Estimates, from a fitted model

Columns: ML-estimated Debye temperature Θ_D [K]; ML-estimated volume per atom V₀ [Å³]
BiB2.85Al0.15O6 = 369, 11.3
NaBeVO4 (P2_1/c, #14) = 500, 12.1
EuCoZn4 = 266, 17.3
As2Co3Gd = 332, 14.9
La0.89K0.11SbO3 (Pm-3m, #221) = 302, 16.9
Al3AgY = 401, 19.3
Zr2Mn3F14 = 348, 15.4
Al0.74Ni0.095Pd0.855Si0.31 = 351, 14.3
CeGe3W = 252, 19.1
CuPt3 = 276, 14.2
Na10CoSn2P7 = 282, 23
SrGa2Zn2 = 292, 21
Ba3TaAl3Ge2O14 = 431, 14.3
Hf3Pd4 = 205, 17.4
P3Sn2 = 276, 22
K2SeS2O7 = 259, 16.3
MnTiNi2Sb2 (F-43m, #216) = 319, 17.3
EuCu3 = 225, 18.2
BaAl0.8Ga0.2Ge = 264, 28
YPtSe = 227, 21
Te2AuF (Pmma, #51) = 160, 23
Ca3ZnSb2O9 = 484, 12.1
Rh0.53Fe0.47 (Fm-3m, #225) = 341, 13.6
Gd0.96Ce0.04 = 174, 33